Estimates, from a fitted model

For each compound: ML-estimated lattice constant c [Å]; ML-estimated formation enthalpy per atom [eV/atom]
RuAlPr (space group No. 109) | 7.70 -0.53
Al0.03Ga0.97 (space group No. 166) | 12.00 -0.06
Rb0.64Cs0.16Fe1.6SeS (space group No. 87) | 8.16 -0.8
Li6NaSbO6 (space group No. 166) | 15.46 -2.1
Gd3CoPS7 (space group P63) | 6.07 -1.6
CuPrCaAs2 (space group No. 164) | 7.95 -1.2
Pd6ErSi4 (space group No. 187) | 4.528 -0.80
H2Ba2Ta3O10 (space group No. 139) | 13.84 -2.9